Properties predicted by machine learning for materials that may not exist (not first-principles results):

Task: estimate the ML-r2SCAN result for LaNi₄P₂ (No. 136).
Answer: bulk modulus 161 GPa

Task: estimate the ML-r2SCAN result for Yb₅Y₅Zn₆Cd₄Si₂₀ (No. 38).
Answer: bulk modulus 81 GPa

Task: estimate the ML-r²SCAN+rVV10 result for Li₃PrS₃ (No. 148).
Answer: bulk modulus 46.5 GPa

Task: estimate the ML-r2SCAN result for ZrTa₄S₈ (No. 194).
Answer: bulk modulus 94 GPa

Task: estimate the ML-r2SCAN result for HfTi₂Cu₁₂O₁₂ (No. 164).
Answer: bulk modulus 130 GPa

Task: estimate the ML-r²SCAN+U result for columbite NiNb₂O₆.
Answer: bulk modulus 169 GPa

Task: estimate the ML-r2SCAN result for CaDy₂S₄ (No. 12).
Answer: bulk modulus 56 GPa

Task: estimate the ML-r2SCAN result for Mo12FeRh3 (Pmmm).
Answer: bulk modulus 269 GPa

Task: estimate the ML-r²SCAN+rVV10 result for CaPrYZrTe₆ (No. 44).
Answer: bulk modulus 35.7 GPa

Q: What does ML-r2SCAN give for Sr₃La₂ScNO₆ (No. 7)?
A: The bulk modulus is 107 GPa.

Q: What does ML-r2SCAN give for La₃AsS₃ (No. 198)?
A: The bulk modulus is 66 GPa.

Q: What does ML-r2SCAN give for TiNb₂Al (No. 40)?
A: The bulk modulus is 150 GPa.